These calculated values have been blurred a little, so none is exact

| formula | case | theory | remark | binding energy for Mg_Hf(0) + N_O(+3) → Mg_Hf–N_O(+3) [eV] |
|---|---|---|---|---|
| monoclinic HfO2 | single N atom replacing O next to Mg at a site normally held by Hf | approximate HSE06 | Mg_Hf–N_O(+3) has rearranged away from the named sites; the host may rearrange around N_O(+3) | 3.56 |